amorphous Mg37Ta34N29 oxide
functional: ML-hybrid DFT (HSE06)
remark: a learned potential made the glass
predicted band gap Eg including band-tail states: 4.37 eV